Machine-learning estimates for possibly hypothetical materials (not simulated directly).

[ML-r²SCAN] intermetallic La₃Rh₄Pd₇ (space group C2/m): reflectance at 450 nm = 53.3 %
[ML-r²SCAN] intermetallic Hf₂Cu₇Zn₃ (space group P2/m): reflectance at 450 nm = 45.0 %
[ML-r²SCAN] intermetallic YHfFeCu (space group P4mm): reflectance at 450 nm = 43.9 %
[ML-r²SCAN] Y4Sc8Mn2Au (space group Fdd2): reflectance at 450 nm = 47.7 %
[ML-r²SCAN] Cu3Zn3Ti (space group P63/m): reflectance at 450 nm = 54.0 %
[ML-r2SCAN+rVV10] Y₇CoTe₇Se₄ (space group Pmm2): reflectance at 450 nm = 31.5 %
[ML-r²SCAN] intermetallic Sr₆Al₄Cu₇Pd₇ (space group Imm2): reflectance at 450 nm = 48.8 %
[ML-r²SCAN] intermetallic Y₂Zn₂Al (space group Cmmm): reflectance at 450 nm = 47.6 %